Neural-network predictions for possibly hypothetical materials

We ran ML-r2SCAN+rVV10 with HSE06 band edges on zinc tungstate (010) (wolframite type) with a tungsten(110) overlayer and found that its φBn is 0.36 eV. We ran ML-r2SCAN+rVV10 with HSE06 band edges on tungsten trioxide (001) (monoclinic tungsten trioxide type) with a palladium(111) overlayer and found that its φBn is 0.35 eV. We ran ML-r2SCAN+rVV10 with HSE06 band edges on Pb(111) on SrF2(110) (fluorite structure) and found that its φBn is 3.95 eV. We ran ML-r2SCAN+rVV10 with HSE06 band edges on beryllium oxide (11−20) (wurtzite type) with a platinum(001) overlayer and found that its φBn is 5.88 eV. We ran ML-r2SCAN+rVV10 with HSE06 band edges on hafnium oxide (001) (tetragonal zirconia structure) with a zinc(0001) overlayer and found that its φBn is 1.29 eV. When Sr-ended strontium hafnate (010) (orthorhombic perovskite type) with an iridium(111) overlayer is calculated with ML-r2SCAN+rVV10 with HSE06 band edges, the φBn is 2.98 eV. When TiO2-ended barium titanate (001) (cubic perovskite type) with a vanadium(110) overlayer is calculated with ML-r2SCAN+rVV10 with HSE06 band edges, the φBn is -0.13 eV. When Pd(111) on Li2SiO3(100) (lithium metasilicate structure) is calculated with ML-r2SCAN+rVV10 with HSE06 band edges, the φBn is 4.01 eV. When magnesium tungstate (010) (wolframite type) with an indium(101) overlayer is calculated with ML-r2SCAN+rVV10 with HSE06 band edges, the φBn is 0.68 eV. When Fe(110) on SrO(110) (rock salt structure) is calculated with ML-r2SCAN+rVV10 with HSE06 band edges, the φBn is 1.22 eV. When Ti-ended calcium titanate (010) (orthorhombic perovskite type) with a strontium(111) overlayer is calculated with ML-r2SCAN+rVV10 with HSE06 band edges, the φBn is -0.03 eV. When molybdenum trioxide (100) (molybdite type) with a niobium(110) overlayer is calculated with ML-r2SCAN+rVV10 with HSE06 band edges, the φBn is 0.34 eV. We ran ML-r2SCAN+rVV10 with HSE06 band edges on barium fluoride (110) (fluorite type) with a potassium(110) overlayer and found that its φBn is 1.59 eV. We ran ML-r2SCAN+rVV10 with HSE06 band edges on Pb(001) on WO3(001) (monoclinic tungsten trioxide structure) and found that its φBn is 0.26 eV. When vanadium pentoxide (001) (shcherbinaite type) with a vanadium(110) overlayer is calculated with ML-r2SCAN+rVV10 with HSE06 band edges, the φBn is 0.31 eV. When thorium dioxide (110) (fluorite type) with a calcium(111) overlayer is calculated with ML-r2SCAN+rVV10 with HSE06 band edges, the φBn is 1.47 eV.